# Approximate values from a learned model for possibly hypothetical materials

crystal; symmetry; case; functional; remark; result
orthorhombic AsTi2Zr; Cmcm; -; ML-DFT-r2SCAN; -; compression modulus 137 GPa
CdS/Cd0.25Mg0.75S0.3125Se0.6875 interface on a (001) InP substrate; -; -; ML-HSE06 + SOC; this method failed a lab check; valence band offset (first layer relative to the second layer) 0.09 eV
hexagonal AmClH2O2; P-62m; -; ML-r2SCAN+rVV10; -; compression modulus 63 GPa
triclinic C13H14FNO6; P-1; F_H–H_F double antisite, charge: 0; ML-r2SCAN+rVV10; -; energy required to interchange two atoms on nearby lattice sites 0.58 eV
amorphous Al14Sb4Te66Se16; -; -; an ML model of a learned potential; -; ρ 5.24 g/cc
orthorhombic KPPbS4(100) surface; Pnma; -; ML-r2SCAN+rVV10; -; ionization potential (IP) 5.06 eV
In0.75Ga0.25As/Al0.9375Ga0.0625As0.0625Sb0.9375 interface on a (001) GaAs0.0625Sb0.9375 substrate; -; -; ML-HSE06 + SOC; this method failed a lab check; conduction band offset (second layer relative to the first layer) 1.34 eV
β-Al0.75In0.25GaO3/β-Al1.5In0.25Ga0.25O3 on β-Al1.5In0.25Ga0.25O3(001); -; -; an ML model of a dielectric-dependent hybrid + SOC; this method failed a lab check; valence band offset (first layer relative to the second layer) 0.27 eV
Lu in contact with AlSb(001); -; -; ML-DFT-r2SCAN; -; interface energy per unit area -1.30 J/m²
amorphous 47.3ZrO2·18.3Ga2O3·34.3SnO2; -; -; ML-r2SCAN+rVV10; a learned potential made the glass; per-atom formation energy -2.60 eV/atom
HfW2 in contact with Si(111); -; -; ML-r2SCAN with HSE06 band edges; this method failed a lab check; ΦBn 0.34 eV
Rh2ZnSi; P4/mmm; (101) surface; ML-DFT-r2SCAN; -; E_surf 1.74 J/m²
single-layer HfS2/Ir(111); -; -; ML-r2SCAN+rVV10; -; unrelaxed work of adhesion 1.37 J/m²
monoclinic NbSe3(001) contact on rhombohedral NaNO3(11-20); -; -; ML-r2SCAN+rVV10 with HSE06 band edges; this method failed a lab check; ΦBn 1.91 eV
amorphous Ge25As15Se60; -; -; ML-DFT-HSE06; a learned potential made the glass; predicted Eg (without band tails) 2.16 eV
amorphous Fe70B12Si18; -; -; ML-DFT-r2SCAN; "a learned potential made the glass; the modulus is about 15% above a fully relaxed glass's"; Young's modulus (Y) 169 GPa
film of tetragonal ZnF2(101) on cubic ZnSe(110); -; -; ML-r2SCAN+rVV10 with HSE06 band edges; -; valence band offset (film relative to the substrate) -3.66 eV
rhombohedral Al12GaHf; R-3m; -; ML-r2SCAN+rVV10; -; compression modulus 94 GPa
orthorhombic B2Ni2W; Cmmm; -; ML-DFT-r2SCAN; -; predicted Eg 0.00 eV
trigonal BaSe8Ti6; P-3; neutral Se vacancy, under selenium-rich conditions; ML-DFT-r2SCAN; -; formation enthalpy 3.97 eV
amorphous 47.1HfO2·17.6In2O3·28.2ZnO·7.1SnO2; -; -; ML-r2SCAN+rVV10; a learned potential made the glass; Young's modulus (Y) 120 GPa
CeSc6Cr2GeO19; Ccc2; -; ML-r2SCAN+rVV10; -; shear modulus 53 GPa
Pt5Ga3 in contact with β-Ga2O3(001); -; -; ML-r2SCAN with HSE06 band edges; this method failed a lab check; ΦBn 1.02 eV
tetragonal Hf2SbSc(221) surface; P42/mmc; -; ML-DFT-r2SCAN; -; WF 3.47 eV
triclinic BiBr4Ca3Gd3O8Sn; P-1; -; ML-r2SCAN+rVV10; -; compression modulus 43.5 GPa
tetragonal Na2O5Si2; I41; -; ML-DFT-r2SCAN; -; predicted Eg 5.04 eV
In14Si3As7P11; P-4m2; (112) surface; ML-r2SCAN+rVV10; -; ionization potential (IP) 5.32 eV
rhombohedral CaGe3Se4; R32; -; ML-r2SCAN and r2SCAN+rVV10; -; high-frequency dielectric constant 16.3
AlTaO4 gate dielectric on InP; -; -; ML-r2SCAN with hybrid band edges; "a learned potential made the glass; this method failed a lab check"; electron injection barrier 2.37 eV
triclinic Mg2O7Pm2Ti; P1; -; ML-DFT-r2SCAN; without LO-TO splitting; ω_max(Γ) 729 cm-1
orthorhombic As4Cd2Si; Pnma; -; ML-DFT-HSE06; -; high-frequency dielectric constant 11.7
Li3LaHf2Nb2O12; Pn-3; -; ML-DFT-HSE06; -; high-frequency dielectric constant 4.48